Estimates from a network trained on simulations for real and hypothetical materials:

IrFeGa$_{2}$ intermetallic (Im$\bar{3}$m, No. 229) was studied in ML-DFT-r2SCAN, where its estimated band gap equals 0.00 eV.

Within ML-DFT-r2SCAN, Hf$_{3}$Nb$_{2}$In$_{2}$Pt$_{2}$ intermetallic (R3m, No. 160) is found to have an estimated band gap of 0.00 eV.